PbHf0.5Ti0.5O3/SrSnO3 grown on PbHf0.5Ti0.5O3(001) by an ML model of a dielectric-dependent hybrid+SOC (remark: this method failed a lab check) => VBO (first layer relative to the second layer) 1.59 eV
Sm2(CN2)3 (space group R-3c) by ML-r2SCAN => heat of formation -0.88 eV per atom
Zn(0001) in contact with scheelite-type PbWO4(001) by ML-r2SCAN+rVV10 with HSE06 band edges => Ec − EF at the interface 1.03 eV
Hf3C2N (space group Immm) by ML-r2SCAN => bulk resistivity at room temperature 11.4 uOhm cm
HfIrSi (space group Pnma), (011) surface by ML-r2SCAN => vacuum work function 3.81 eV
monoclinic GeSi2O6 (space group C2/c), Al dopant on a Ge site by ML-HSE06 (remark: further charges may be stable) => (0/−1) defect level above the top of the valence band 1.45 eV
orthorhombic Ir2Te3S3 (space group Fdd2), (100) surface plane by ML-r2SCAN+rVV10 => IP 4.96 eV
bilayer NbOCl2 by ML-r2SCAN+rVV10 (remark: this method failed a lab check) => W_sep 0.218 J/m^2